* AgScO2 in P63/mmc, Ag and Sc on each other's sites, charge: 0: ML-r²SCAN ΔE for site exchange of a nearby atom pair 5.0 eV